# Predictions of a model fitted to DFT for materials that may not exist (not first-principles results)

[ML-r2SCAN] calcium aluminum selenide CaAl2Se4 in No. 66 (remark: without LO-TO splitting): top zone-centre optical mode = 437 cm-1
[ML-r2SCAN] La-Rh-In compound La2Rh2In in No. 127: plasma frequency = 3.17 eV